Surrogate-model predictions

Task: estimate the estimated r2SCAN+rVV10 result for hexagonal Re(101̄0) on tetragonal NbTe₄(110).
Answer: work of separation 2.16 J/m²

Task: estimate the estimated r2SCAN+rVV10 result for P6/mmm ThIr5(11-21) on R-3m CdCN2(01-12) (remark: this method failed a lab check: work of separation).
Answer: work of separation 1.61 J/m²

Task: estimate the estimated r2SCAN+rVV10 result for tetragonal CrO₂(110) on hexagonal CrSi₂(101̄0) (remark: this method failed a lab check: work of separation).
Answer: work of separation 3.03 J/m²

Task: estimate the estimated r2SCAN+rVV10 result for α-CdP₂(100) on trigonal Pr₂O₃(011̄1).
Answer: work of separation 0.75 J/m²

Q: What does estimated r2SCAN+rVV10 give for tetragonal TiAl(001) on hexagonal TaB₂(101̄2)?
A: The work of separation is 5.55 J/m².

Task: estimate the estimated r2SCAN+rVV10 result for cubic NiAl(111) on pyrite-type PdAs₂(110).
Answer: work of separation 2.5 J/m²

Task: estimate the estimated r2SCAN+rVV10 result for Hf(0001) on CaTiO3(100) (orthorhombic perovskite structure) (remark: this method failed a lab check: a work of adhesion's change between two substrates).
Answer: work of separation 2.59 J/m²

Task: estimate the estimated r2SCAN+rVV10 result for tetragonal CoPt(100) on γ-AgI(110) (remark: this method failed a lab check: work of separation).
Answer: work of separation 1.42 J/m²

Task: estimate the estimated r2SCAN+rVV10 result for hexagonal Zr(0001) on tetragonal Bi₂O₂Se(112) (remark: this method failed a lab check: work of separation).
Answer: work of separation 4.31 J/m²

Task: estimate the estimated r2SCAN+rVV10 result for Pm-3n V3Sn(100) on I4/mmm MoSi2(001).
Answer: work of separation 3.59 J/m²

Q: What does estimated r2SCAN+rVV10 give for P-4m2 AlGaAs2(112) [zincblende (110)] on P-4m2 AlInAs2(100) [zincblende (110)]?
A: The work of separation is 1.8 J/m².

Task: estimate the estimated r2SCAN+rVV10 result for trigonal IrGe₄(101̄1) on L21 Co₂FeAl(110).
Answer: work of separation 2.73 J/m²

Q: What does estimated r2SCAN+rVV10 give for rhombohedral HgIn(112̄0) on hexagonal MoC(101̄0)?
A: The work of separation is 1.71 J/m².

Q: What does estimated r2SCAN+rVV10 give for orthorhombic SiS₂(110) on cubic ZnS(110)?
A: The work of separation is 0.17 J/m².

Task: estimate the estimated r2SCAN+rVV10 result for bcc W(110) on trigonal Sm₂O₂S(0001) (remark: this method failed a lab check: work of separation).
Answer: work of separation 2.08 J/m²

Q: What does estimated r2SCAN+rVV10 give for bcc Na(100) on rhombohedral Ca₂PI(101̄4) (remark: this method failed a lab check: work of separation)?
A: The work of separation is 0.32 J/m².

Task: estimate the estimated r2SCAN+rVV10 result for cubic Mg₂Ge(110) on tetragonal CuInS₂(110).
Answer: work of separation 1.08 J/m²

Q: What does estimated r2SCAN+rVV10 give for rhombohedral NaScO₂(101̄4) on hexagonal MoTe₂(0001)?
A: The work of separation is 0.38 J/m².

Task: estimate the estimated r2SCAN+rVV10 result for cubic ZnS(110) on tetragonal ThOS(001).
Answer: work of separation 0.3 J/m²

Task: estimate the estimated r2SCAN+rVV10 result for hexagonal AuSn(101̄0) on hexagonal LaSeF(101̄0) (remark: this method failed a lab check: work of separation).
Answer: work of separation 0.38 J/m²

Q: What does estimated r2SCAN+rVV10 give for fcc Co(100) on PbFCl-type LaSF(001) (remark: this method failed a lab check: work of separation)?
A: The work of separation is 1.91 J/m².

Q: What does estimated r2SCAN+rVV10 give for α2-Ti₃Al(101̄0) on orthorhombic PdSi(011)?
A: The work of separation is 3.43 J/m².

Q: What does estimated r2SCAN+rVV10 give for cubic HfRu(110) on cubic RbCaF₃(110) (remark: this method failed a lab check: work of separation)?
A: The work of separation is 1.05 J/m².

Q: What does estimated r2SCAN+rVV10 give for hexagonal WN(0001) on marcasite-type CuSe₂(010)?
A: The work of separation is 3 J/m².

Task: estimate the estimated r2SCAN+rVV10 result for tetragonal Hf₃Si₂(111) on zircon-type TbVO₄(110) (remark: this method failed a lab check: work of separation).
Answer: work of separation 2.3 J/m²

Task: estimate the estimated r2SCAN+rVV10 result for the HfN(110)–Cu(111) interface (remark: this method has passed no lab check, and failed one on pairs that react).
Answer: work of separation 3.13 J/m²

Q: What does estimated r2SCAN+rVV10 give for hexagonal Dy(101̄0) on bcc Ta(110)?
A: The work of separation is 2.99 J/m².

Task: estimate the estimated r2SCAN+rVV10 result for tetragonal TiAl(101) on kagome CoSn(202̄1).
Answer: work of separation 3.18 J/m²

Q: What does estimated r2SCAN+rVV10 give for Fd-3m LaPt2(110) on Pnma YScO3(001) (remark: this method failed a lab check: work of separation)?
A: The work of separation is 1.88 J/m².

Task: estimate the estimated r2SCAN+rVV10 result for hexagonal NbN(101̄0) on rhombohedral RbTbS₂(101̄4) (remark: this method failed a lab check: work of separation).
Answer: work of separation 0.69 J/m²

Q: What does estimated r2SCAN+rVV10 give for orthorhombic AuSn₄(010) on chalcopyrite AgAlTe₂(101) (remark: this method failed a lab check: work of separation)?
A: The work of separation is 0.46 J/m².

Task: estimate the estimated r2SCAN+rVV10 result for trigonal Ta₂C(101̄0) on trigonal CaSb₂O₆(112̄0) (remark: this method failed a lab check: work of separation).
Answer: work of separation 5.2 J/m²